# Values estimated by a neural network (not first-principles results)

Q: What does ML-r2SCAN+rVV10 give for ThYSb₂ (I4₁/amd)?
A: The shear modulus μ is 39.4 GPa.

Task: estimate the ML-r2SCAN+D3 result for As₅₂Sb₉S₃₉ glass (remark: a learned potential made the glass).
Answer: formation energy 0.00 eV per atom

Q: What does ML-HSE give for VNa₃OS₃ (Cmc2₁)?
A: The ε_inf is 3.72.

Q: What does ML-r²SCAN give for Al₀.₅Si₀.₄₁La₀.₀₉O₁.₃₄₈N₀.₂₃₈ glass (remark: a learned potential made the glass)?
A: The formation energy is -2.78 eV per atom.

Q: What does ML-r²SCAN give for a-HfNbON (25.6 at.% Hf, 9.5 at.% Nb, 45.5 at.% O and 19.5 at.% N) (remark: a learned potential made the glass)?
A: The static dielectric constant ε_0 is 24.7.

Q: What does ML-r2SCAN with HSE06 band edges give for the point defect V(As) in ordered In₀.₅Ga₀.₅As (P4̄m2) (remark: further charges may be stable)?
A: The ε(0/1−) − E_v is 0.72 eV.

Q: What does ML-r²SCAN give for crystalline TaZrC2 on amorphous Al2O3 with 4.5 O/nm² between them (remark: a learned potential made the glass)?
A: The unrelaxed W_sep is 2.50 J/m^2.

Task: estimate the ML-r²SCAN result for TaSc₁₅Si₁₄ (P6̄) (remark: without LO-TO splitting).
Answer: highest-frequency Γ mode without LO–TO splitting 399 cm-1

Q: What does ML-GGA-PBEsol give for PtCoMnV (Pmmm)?
A: The estimated VBM–CBM gap is 0.00 eV.

Q: What does ML-r²SCAN give for a pair of Sc_O and O_Sc antisite defects in Sc₄OPt₅ (P4/mmm) (charge: 0)?
A: The formation energy of a close antisite pair is 5.54 eV.

Task: estimate the ML-r2SCAN+rVV10 with HSE06 band edges result for the trigonal BaMg₂Bi₂(101̄1)/wolframite InNbO₄(110) heterojunction, fit 2.
Answer: ΔE_v (film relative to the substrate) 4.34 eV

Task: estimate the ML-HSE06+D3 result for CdEu₃Br₈ (P6₃mc).
Answer: estimated VBM–CBM gap 2.43 eV

Task: estimate the ML-r2SCAN with HSE06 band edges result for the point defect Hgᵢ in Hg₃As₄O₈ (P2/c) (remark: further charges may be stable).
Answer: ε(0/1−) − E_v 2.58 eV

Task: estimate the ML model of a dielectric-dependent hybrid + spin-orbit coupling result for the PbZrO₃/Ba₀.₅Pb₀.₅Zr₀.₅Ge₀.₅O₃ heterojunction on a (001) YScO₃ substrate (remark: this method failed a lab check).
Answer: ΔE_c (second layer relative to the first layer) 0.61 eV

Q: What does ML-r²SCAN give for the (20-21) surface of GdNi5 (P6/mmm)?
A: The r²SCAN adsorption energy of COOH is -2.25 eV.

Q: What does ML-r²SCAN give for the (01-18) surface of Zr3YIr4 (R-3m)?
A: The electron work function is 3.79 eV.

Task: estimate the ML-r²SCAN result for Y4IrSi3 (Pmm2).
Answer: estimated VBM–CBM gap 0.00 eV

Q: What does ML-r2SCAN with HSE06 band edges give for the point defect Ca(K) in YK₃Sb₂Te₆ (C2/m) (in the growth that favours it most) (remark: further charges may be stable)?
A: The defect formation energy E^f for a mid-gap Fermi level is 0.34 eV.

Task: estimate the ML-r2SCAN+rVV10 result for (BrH₄)₂Nd₂(CO₃)(C₂O₄)₃·2H₂O (P1̄).
Answer: effective mass (holes) 8.2 m_e

Task: estimate the ML-r2SCAN with HSE06 band edges result for the point defect Pb(Bi) in Bi₂Si₃O₉ (P6₃/m) (remark: further charges may be stable).
Answer: ε(0/1−) − E_v 1.32 eV

Task: estimate the ML-r2SCAN+rVV10 result for CdTlRbSe₃ (Cmcm).
Answer: average electron effective mass 0.199 m_e

Task: estimate the ML-HSE result for Sb vacancy in Sb2Pt3Se8 (Pbam) (remark: further charges may be stable).
Answer: ε(1+/0) − E_v 0.34 eV

Q: What does ML-r2SCAN+rVV10 with HSE06 band edges give for tetragonal La₂O₂Te(101) contacted by α-Pa(101) (remark: this method failed a lab check)?
A: The electron injection barrier is 0.60 eV.

Q: What does ML-GW (G₀W₀@r2SCAN) give for BiAgCr₄RbSbO₁₇ (Cm)?
A: The estimated VBM–CBM gap is 3.28 eV.